Approximate values: calculated results with some random noise added.

The table lists the approximate r²SCAN partitioning energy (bulk Si0.75Ge0.25 minus bulk Si) for substitutional Se on Ge or Si sites at the Si0.75Ge0.25/Si(110) interface (1.19×10¹⁴ per cm²) (remark: the alloy is an ordered stand-in) as -0.20 eV.
The approximate r²SCAN result for the dopant energy at the interface relative to that in bulk Si0.5Ge0.5 of Li in an interfacial interstitial site of the Si0.5Ge0.5/Ge(001) heterostructure (0.78×10¹⁴ per cm²) (remark: the alloy is an ordered stand-in) is 0.09 eV.
Q: What is the approximate r²SCAN (Ansatz, relaxing) segregation energy per point defect for a Σ11(113) iridium boundary with its compressed lattice site occupied by Si solute? A: -0.33 eV.
For the trap level Et − Ev (+/0) of a Mg dopant on a Zr site neighboring an Y dopant on a Zr site in monoclinic ZrO2 (P2_1/c) (remark: the host may rearrange around Mg_Zr–Y_Zr(+1)), approximate HSE yields about 0.5 eV.
Using approximate HSE, we find that the highest solute-jump saddle-point energy Esp for V_{O}-mediated Cl_{O} diffusion in rutile GeO2 (P4_2/mnm, charge state +3) (remark: The guest and the vacancy have formal charges of one sign, so they may repel, and be kept together only by the definition) is 0.99 eV.
Entry for Ni interstitial migration in zircon-type HfSiO4 (I4_1/amd, charge state +2, unpaired electrons: 2): approximate r²SCAN energy barrier for migration along [0 0 1] = about 0.4 eV.
With approximate r²SCAN, the energy on the As site in the eighth atomic layer of GaAs relative to the main interface site for the N-on-As substitutional defect at the interface of In0.25Ga0.75As on (001)-oriented GaAs (1.56×10¹⁴ per cm²) is about 0.23 eV.
The predicted Em in the (0 0 1) plane for Hf interstitial migration in rhombohedral YOF (R-3m, charge state +4) (remark: r2SCAN's barrier changed by +0.34 eV from the smaller supercell to the larger, so it may not be converged in the cell's size; In r2SCAN the search met a form with two or more host atoms on other elements' sites, 3.1 eV under the path's top; The lowest form's or the saddle's largest moves, in the smaller cell and then in HSE06, add up to over 0.8 Å, so HSE06's value is less sure), using approximate r²SCAN, is 3.11 eV.
Estimated VBO (first layer − the second layer) for the In0.6875Ga0.3125As0.4375Sb0.5625/In0.25Al0.75As0.625Sb0.375 heterojunction, (001) orientation, at the in-plane lattice constant of InAs (approximate HSE06 + spin-orbit coupling): about 0.38 eV.
For the pairing energy for neutral defects (energy cost of separating the pair) for a Sn dopant on a Hf site neighboring a W dopant on a Hf site in monoclinic HfO2 (P2_1/c), the approximate HSE value is -0.4 eV.
Approximate r²SCAN+rVV10 | monolayer WSi2N4 on Ag(110) | unrelaxed work of adhesion | 0.54 J/m^2
Approximate r²SCAN | S migration by the interstitial mechanism in SiC (P63mc, 4H, charge 0) | Em in the (0 0 1) plane | 1.1 eV
What does approximate HSE give for the pairing energy for neutral defects (energy cost of separating the pair) of C on Al's site next to N on O's site in α-Al2O3 (R-3c)? 4.99 eV.
We report the approximate r²SCAN highest solute-jump saddle-point energy Esp for V_{Nb}-mediated Co_{Nb} diffusion in Nb as 1.3 eV.
Method: approximate PBE0; property: pairing energy for (La_{Hf}-S_{O})^7+ formed from La_{Hf}^+ + S_{O}^6+ (energy cost of separating the pair); structure: a La dopant on a Hf site neighboring a S dopant on an O site in baddeleyite-type HfO2 (remark: the host may rearrange around La_Hf–S_O(+7); La_Hf–S_O(+7) may not be converged; the host may rearrange around La_Hf(+1); the host may rearrange around S_O(+6); S_O(+6) may not be converged; a level of La_Hf–S_O may be missing); value: 1.29 eV.
